Estimates, from a fitted model

For each compound: ML-estimated enthalpy of formation ΔH_f [eV per atom]; ML-estimated thermal conductivity [W/(cm K)]; ML-estimated linear thermal expansion coefficient [×10⁻⁶ K⁻¹]
Ru2ON2 (space group P21/c), -0.19 0.20 6.6
LuRh5, -0.29 0.35 8.4
GaHBr2, -0.63 0.016 32.4
YMn0.8Zn1.2, -0.29 0.040 14.6
BaGaBr5, -1.7 0.0048 26.7
SiPt3, -0.59 0.054 10.7
Na5Ga3Br14, -1.4 0.0066 30.8
Nd5Mg24, -0.09 0.21 18.3